Please note that all values here are machine-learned estimates of the indicated method's results, not actual calculations or measurements. Some random noise has been added.

Density functional theory with ML-HSE06 puts the binding energy for Sr on the Ga sublattice in the first coordination shell of a single Zn interstitial in zinc-blende GaSb (remark: all defects neutral) at 2.6 eV.
ML-HSE06 | Bi at a site normally held by O adjacent to a single Hf atom replacing In in In2O3 (Ia-3) | neutral-state binding energy | about -0.1 eV
This section concerns the Si_B substitutional defect and a single Bi atom replacing B side by side in cubic BN, whose pair binding strength (energy by which the neutral pair lies below its separate neutral constituents) in ML-HSE06 is 0.7 eV.
Based on ML-HSE06, the neutral-pair binding energy for the nearest-neighbour pair of one C atom adsorbed on the sheet and an added Li atom on top of the layer in monolayer WSe2 is estimated at 2.4 eV.
The association energy (energy released on pairing, with all species neutral) for the nearest-neighbour configuration of an extra vanadium atom between lattice sites and one Si atom in place of a host B atom in BAs (F-43m), according to ML-HSE06, is about 0.4 eV.
